3C-SiC(110) with a MoRh3 overlayer by ML-r²SCAN with HSE06 band edges (remark: this method failed a lab check) -> p-SBH 1.5 eV
LaSn3 on SiGe(001) by ML-r²SCAN with HSE06 band edges (remark: this method failed a lab check) -> p-SBH 0.6 eV
InAs(100) with a V3Rh overlayer by ML-r²SCAN with HSE06 band edges (remark: this method failed a lab check) -> p-SBH 0.5 eV
HfNi2Ga on H-terminated diamond(111) by ML-r²SCAN with HSE06 band edges (remark: this method failed a lab check) -> p-SBH 0.7 eV
GaN(0001) with a ScNiGa2 overlayer by ML-r²SCAN with HSE06 band edges (remark: this method failed a lab check) -> p-SBH 2.3 eV
ZnO(0001) with a WN overlayer by ML-r²SCAN with HSE06 band edges (remark: this method failed a lab check) -> p-SBH 3.0 eV
c-BN(001) with a MgLa overlayer by ML-r²SCAN with HSE06 band edges (remark: this method failed a lab check) -> p-SBH 2.5 eV
InAlAs2(001) with a LaRu2 overlayer by ML-r²SCAN with HSE06 band edges (remark: this method failed a lab check) -> p-SBH 1.2 eV
ZnO(10-10) with a ZrNi overlayer by ML-r²SCAN with HSE06 band edges (remark: this method failed a lab check) -> p-SBH 2.8 eV
AlN(0001) with a Zr2Si overlayer by ML-r²SCAN with HSE06 band edges (remark: this method failed a lab check) -> p-SBH 3.2 eV
GaN(0001) with a ZrRu2 overlayer by ML-r²SCAN with HSE06 band edges (remark: this method failed a lab check) -> p-SBH 2.4 eV
BAs(110) with a Ru2Si overlayer by ML-r²SCAN with HSE06 band edges (remark: this method failed a lab check) -> p-SBH 0.3 eV
V2C on 6H-SiC(000-1) by ML-r²SCAN with HSE06 band edges (remark: this method failed a lab check) -> p-SBH 1.7 eV
ScPt on AlN(0001) by ML-r²SCAN with HSE06 band edges (remark: this method failed a lab check) -> p-SBH 2.7 eV
InAlP2(110) with a PdCoO2 overlayer by ML-r²SCAN with HSE06 band edges (remark: this method failed a lab check) -> p-SBH 0.9 eV
AlP(110) with an YGa overlayer by ML-r²SCAN with HSE06 band edges (remark: this method failed a lab check) -> p-SBH 1.8 eV
LaPt2 on Ge(111) by ML-r²SCAN with HSE06 band edges (remark: this method failed a lab check) -> p-SBH 0.1 eV
c-BN(110) with a CoAs overlayer by ML-r²SCAN with HSE06 band edges (remark: this method failed a lab check) -> p-SBH 2.9 eV
Ni4B3 on In2AsP(110) by ML-r²SCAN with HSE06 band edges (remark: this method failed a lab check) -> p-SBH 0.9 eV
CrB on diamond(001) by ML-r²SCAN with HSE06 band edges (remark: this method failed a lab check) -> p-SBH 1.1 eV
SiGe(100) with a ZrCr2 overlayer by ML-r²SCAN with HSE06 band edges (remark: this method failed a lab check) -> p-SBH 0.5 eV
AlP(001) with a Hf2Ga3 overlayer by ML-r²SCAN with HSE06 band edges (remark: this method failed a lab check) -> p-SBH 1.7 eV
c-BN(110) with a ZrRu overlayer by ML-r²SCAN with HSE06 band edges (remark: this method failed a lab check) -> p-SBH 2.9 eV
SiGe(110) with a Ta2AlC overlayer by ML-r²SCAN with HSE06 band edges (remark: this method failed a lab check) -> p-SBH 0.5 eV